Neither calculated nor measured, every value below is a machine-learned model's estimate of what the named method would find. Some random noise has been added.

The neutral binding energy (referenced to the two isolated neutral defects, positive if pairing is favoured) for interstitial F adjacent to interstitial Ta in hafnon, HfSiO4, according to estimated HSE06, is 5.66 eV.
Based on estimated r2SCAN+rVV10, the relaxed work of separation (cost per unit area of detaching the film, with the impurity on the more favourable face) for the Al(111)/HfO2(101) (tetragonal zirconia structure) interface after the addition of H at a dose of 8.9e14 cm^-2 (remark: this method failed a lab check: a work of adhesion's change between two substrates) is estimated at about 1.0 J/m².
Estimated r2SCAN puts the segregation energy (dopant energy at the best interface site minus that inside the semiconductor) for Ga on the Si sublattice where Pd (fcc) meets Si(110) (remark: an idealized interface) at -1.1 eV.
The estimated r2SCAN data give the interface segregation energy for the ScIr/Si(111) interface with an interstitial N atom (remark: an idealized interface) as -2.5 eV.
Based on estimated r2SCAN, the interfacial segregation energy (energy at the preferred interface site, taking the semiconductor interior as zero) for Re on Si(111) with the W_i defect at the interface (remark: an idealized interface) is estimated at -2.8 eV.
In the case of an interface between Nb3Ir and Si(111) containing the Co interstitial (remark: an idealized interface), the interface segregation energy from estimated r2SCAN is about -2.1 eV.
If estimated HSE06 is used for Si with one Na atom in an interstitial position sitting right next to a substitutional As atom, the resulting neutral binding energy (referenced to the two isolated neutral defects, positive if pairing is favoured) is about 0.4 eV.
Note that the estimated HSE06 pair binding energy for a complex of P substituting for N and a single Co atom replacing Al at nearest-neighbour separation in wurtzite AlN (remark: all defects neutral) is 2.46 eV.
The solute segregation energy (energy with the dopant at its preferred interface site less that with it in the semiconductor) that estimated r2SCAN assigns to an interface between BaSi6 and Si(001) containing Ge occupying one Si site (remark: an idealized interface) is -0.58 eV.
Here the defect-pair binding energy (all species neutral, positive for attraction) for Ge containing an extra Mo atom between lattice sites and an extra Ti atom between lattice sites as nearest neighbours is given by estimated HSE06 as 1.6 eV.
For an interface between TiRu (relaxed from COD 1537946) and Si(001) containing a single Sb atom replacing Si (remark: an idealized interface), estimated r2SCAN gives the interface segregation energy as -0.47 eV.
For an interstitial Au atom where LaGe (relaxed from COD 7222537) meets Si(001) (remark: an idealized interface), the interface segregation energy (lowest-energy interface site minus semiconductor bulk site) expected from estimated r2SCAN is about -2.8 eV.
